ML estimates.

[ML-r2SCAN+rVV10] amorphous La0.52Hf0.36Te0.08Pb0.04O1.7 (remark: a learned potential made the glass): mass per unit volume = 7.28 g/cc